Machine-learning estimates, not calculations

NiAs-type RhTe(10-10) on orthorhombic SrZrO₃(010) by ML-estimated r2SCAN+rVV10 (remark: this method failed a lab check: work of separation) => separation work 0.52 J m-2
tetragonal BaO₂(001) on rock-salt MgO(100) by ML-estimated r2SCAN+rVV10 => separation work 0.48 J m-2
cubic InSb(100) on cubic RbCaF₃(100) by ML-estimated r2SCAN+rVV10 => separation work 0.55 J m-2
cubic LaPd₃(100) on orthorhombic Ir₂Si(001) by ML-estimated r2SCAN+rVV10 => separation work 3.32 J m-2
hexagonal Zr₅Al₃C(0001) on hexagonal HfB₂(0001) by ML-estimated r2SCAN+rVV10 => separation work 5.44 J m-2
P-31m SrSb2O6(11-20) on P6322 BaAl2O4(0001) by ML-estimated r2SCAN+rVV10 => separation work 2.28 J m-2
Pbcn W2C(010) on Pnma BaCO3(100) by ML-estimated r2SCAN+rVV10 (remark: this method failed a lab check: work of separation) => separation work 1.2 J m-2
Fm-3m InTe(100) on Pnnm RuSb2(010) by ML-estimated r2SCAN+rVV10 (remark: this method failed a lab check: work of separation) => separation work 0.92 J m-2
hexagonal BaAg₅(10-10) on hexagonal Dy(10-11) by ML-estimated r2SCAN+rVV10 => separation work 2.18 J m-2
cubic SrTiO₃(100) on tetragonal SnO(001) by ML-estimated r2SCAN+rVV10 => separation work 0.51 J m-2
cubic TmMg(110) on rutile RuO₂(110) by ML-estimated r2SCAN+rVV10 => separation work 5.74 J m-2
hexagonal Y₅Ge₃(0001) on bcc Ta(110) by ML-estimated r2SCAN+rVV10 => separation work 3.04 J m-2
bcc K(100) on tetragonal Nb₃Si(100) by ML-estimated r2SCAN+rVV10 => separation work 0.92 J m-2
cubic NbO(110) on tetragonal SrGa₄(112) by ML-estimated r2SCAN+rVV10 => separation work 1.57 J m-2
hexagonal NbB₂(0001) on Heusler Co₂FeGa(111) by ML-estimated r2SCAN+rVV10 => separation work 5.3 J m-2
rock-salt TbAs(100) on pyrite-type PdSb₂(100) by ML-estimated r2SCAN+rVV10 => separation work 0.86 J m-2
cubic GeTe(100) on cubic Ge(111) by ML-estimated r2SCAN+rVV10 => separation work 1.28 J m-2
C15 YRh₂(100) on cubic HfB₁₂(100) by ML-estimated r2SCAN+rVV10 => separation work 4.37 J m-2
tetragonal FePd(101) on rhombohedral LaAlO₃(0001) by ML-estimated r2SCAN+rVV10 (remark: this method failed a lab check: work of separation) => separation work 1.14 J m-2
CsCl-type YbIn(111) on tetragonal Zr₂Ni(110) by ML-estimated r2SCAN+rVV10 => separation work 3.31 J m-2
cubic V₃Si(110) on hexagonal Nb₂GaC(0001) by ML-estimated r2SCAN+rVV10 => separation work 4.61 J m-2
Pmmm KAuO2(011) on Pna21 ZnSiN2(100) by ML-estimated r2SCAN+rVV10 => separation work 1.38 J m-2
Fm-3m Co2FeAl(111) on F-43m ZnSe(111)B by ML-estimated r2SCAN+rVV10 (remark: this method failed a lab check: work of separation) => separation work 1.98 J m-2
kagome CoSn(10-10) on oP₁₀-CrB₄(100) by ML-estimated r2SCAN+rVV10 => separation work 3.53 J m-2